Formula  Symmetry  Functional  Result
Nb3Ga2S  P63/mmc  ML-DFT-r2SCAN  width of hyperbolic range 0.00 eV
Bi₉Te₁₃Cl₅O₄₆  P1̄  ML-r²SCAN shifted to the HSE06 gap + spin-orbit coupling  birefringence at long wavelengths 0.10
W₂EuRaS₈  I4₁/a  ML-DFT-r2SCAN  lead of parallel spins over the best other order 2 meV per magnetic atom
Ag₂YLa  P4/mmm  ML-DFT-r2SCAN  interband ε2 (2 eV) 10